| formula | functional | remark | Schottky barrier to the conduction band [eV] |
|---|---|---|---|
| Ti3AlC(100) [Pm-3m]/BaSi2O5(100) [Pnma] | ML-r2SCAN+rVV10 with HSE06 band edges | this method failed a lab check | 1.15 |